Surrogate-model predictions

With ML-r2SCAN+rVV10, we obtain for Au(001) on YAlO₃(010) (remark: this method failed a lab check: a work of adhesion's change between two substrates) a work of separation of 1.57 J/m². Calculations on an AgAlS₂(101) (I-42d)/ZnSe(110) (F-43m) stack with ML-r2SCAN+rVV10 yield a work of separation of 0.43 J/m². Calculations on a Fe₃Al₂Si₄(001) (Cmcm)/RbHoS₂(0001) (R-3m) stack with ML-r2SCAN+rVV10 (remark: this method failed a lab check: work of separation) yield a work of separation of 0.35 J/m². Calculations on a Re(0001) (P6₃/mmc)/Nb₃Ge(111) (Pm-3n) stack with ML-r2SCAN+rVV10 yield a work of separation of 4.16 J/m². With ML-r2SCAN+rVV10, we obtain for a TiAl₃(001) (I4/mmm)/NiSi₃P₄(100) (I-42m) stack (remark: this method failed a lab check: work of separation) a work of separation of 2.68 J/m². Calculations on a HfTe₂(0001) (P-3m1)/NbN(10-10) (P-6m2) stack with ML-r2SCAN+rVV10 yield a work of separation of 0.45 J/m². Calculations on a TaO₂(100) (P4₂/mnm)/LaAsTe(001) (Pnma) stack with ML-r2SCAN+rVV10 (remark: this method failed a lab check: work of separation) yield a work of separation of 1.05 J/m². With ML-r2SCAN+rVV10, we obtain for a Lu₂O₃(100) (Ia-3)/LaBO₃(101) (Pnma) stack a work of separation of 1.88 J/m². Calculations on an ErMg(100) (Pm-3m)/Bi₂Te₃(0001) (R-3m) stack with ML-r2SCAN+rVV10 (remark: this method failed a lab check: work of separation) yield a work of separation of 2.34 J/m². With ML-r2SCAN+rVV10, we obtain for a Nb₅Si₃(110) (I4/mcm)/Ti₃Se₄(10-10) (P6₃/m) stack a work of separation of 1.93 J/m². Calculations on Im-3m Na(110) on Pbcn Mo2C(101) with ML-r2SCAN+rVV10 yield a work of separation of 1.43 J/m². Calculations on an IrSi(010) (Pnma)/Pt₃Si(110) (C2/m) stack with ML-r2SCAN+rVV10 yield a work of separation of 3.57 J/m².